However they are worded, all statements below give machine-learned estimates of the named method's results, not calculations or measurements. Some random noise has been added.

In the case of Sc occupying one Mo site adjacent to the Cr-on-Mo substitution in bulk 2H-MoS2, the defect-pair binding energy (all species neutral, positive for attraction) from ML-estimated HSE06 is 0.29 eV.
Within the ML-estimated HSE06 approximation, the binding energy for interstitial Zr in the first coordination shell of interstitial W in InP (remark: all defects neutral) takes the value about 1.5 eV.
The ML-estimated HSE06 result for the defect binding energy (pair and separate parts all uncharged, positive means bound) of the nearest-neighbour configuration of a single Cr interstitial and interstitial Mn in quartz-type GeO2 is 2.14 eV.
With the ML-estimated HSE06 functional, the complex binding energy (sum of the two neutral formation energies minus that of the neutral pair) for Re occupying one Al site directly beside Cr occupying one Al site in θ-Al2O3 works out to 1.9 eV.
Note on a pair of adjacent defects in litharge-type SnO comprising the Cr_i defect and Sb substituting for O: pair binding strength (energy by which the neutral pair lies below its separate neutral constituents) with ML-estimated HSE06 is 0.7 eV.
Applied to the Mn adatom directly beside Si occupying one W site in monolayer WSe2, ML-estimated HSE06 gives the binding energy (neutral pair relative to its separate neutral parts, positive if bound) as 4.20 eV.
